Please note that all values here are machine-learned estimates of the indicated method's results, not actual calculations or measurements. Some random noise has been added.

We consider the Ru interstitial paired with the H_O substitutional defect at nearest-neighbour distance in cuprite Cu2O, for which the surrogate HSE06 defect binding energy (pair and separate parts all uncharged, positive means bound) is 2.0 eV.
Property: neutral complex binding energy; system: La2O3 containing Pd at an interstitial site and one Se atom in place of a host O atom as nearest neighbours; surrogate HSE06 value: about 0.1 eV.
Our surrogate HSE06 estimate of the neutral-pair binding energy (positive when the pair is more stable than its separate neutral parts) for the Li-on-Ge substitution directly beside Zn substituting for Ge in quartz-type GeO2 is 3.7 eV.
For the nearest-neighbour configuration of the P_Ce substitutional defect and an extra Cu atom between lattice sites in CeO2 (Fm-3m), the neutral-pair binding energy at the surrogate HSE06 level of theory is 2.8 eV.
For reference, the surrogate HSE06 neutral binding energy (referenced to the two isolated neutral defects, positive if pairing is favoured) for a vacant O site in the first coordination shell of an interstitial Ta atom in Y2O3 (Ia-3) is 1.6 eV.
The binding energy for the 1NN complex of an extra Ta atom between lattice sites with an empty W lattice site in bulk 2H-WS2 (remark: all defects neutral), according to surrogate HSE06, is about 7.1 eV.
Within the surrogate HSE06 approximation, the binding energy (neutral pair relative to its separate neutral parts, positive if bound) for a defect pair in ZnO (P63mc) with the Na interstitial next to the C_i defect takes the value 1.79 eV.
This section concerns interstitial Ni in the first coordination shell of substitutional Mg on the In site in InP, whose complex binding energy (sum of the two neutral formation energies minus that of the neutral pair) in surrogate HSE06 is 1.05 eV.
Note on the nearest-neighbour configuration of interstitial N and vanadium on the B sublattice in bulk hexagonal BN: neutral binding energy (referenced to the two isolated neutral defects, positive if pairing is favoured) with surrogate HSE06 is 4.3 eV.
For the 1NN complex of the Ca-on-Ga substitution with the Nb interstitial in InGaZnO4 (P2/m), the defect-pair binding energy (all species neutral, positive for attraction) at the surrogate HSE06 level of theory is 3.9 eV.
Next is the 1NN complex of one Mn atom adsorbed on the sheet with an adsorbed W atom in monolayer MoSe2, where surrogate HSE06 puts the neutral-state binding energy at 1.79 eV.
If you need the pair binding strength (energy by which the neutral pair lies below its separate neutral constituents) for the nearest-neighbour configuration of substitutional Bi on the O site and the S-on-O substitution in quartz-type GeO2, surrogate HSE06 gives 0.1 eV.
If you need the pair dissociation energy (energy needed to split the neutral pair into isolated neutral defects) for the Ru interstitial and substitutional H on the O site side by side in TiO2 (P42/mnm), surrogate HSE06 gives 2.02 eV.
Density functional theory with surrogate HSE06 puts the binding energy (separated minus paired, all defects neutral) for Ag at a site normally held by Ga paired with a single In atom replacing Ga at nearest-neighbour distance in GaN at 0.7 eV.
Applied to a pair of adjacent defects in rhombohedral LaAlO3 comprising Mn at an interstitial site and interstitial S, surrogate HSE06 gives the binding energy (drop in energy from two distant neutral defects to one neutral pair) as about 3.8 eV.
With exchange and correlation described by surrogate HSE06, the binding energy (cost of moving the two defects far apart, all species neutral) for the nearest-neighbour configuration of one Te atom in place of a host O atom and the S-on-O substitution in polar orthorhombic HfO2 is 0.1 eV.
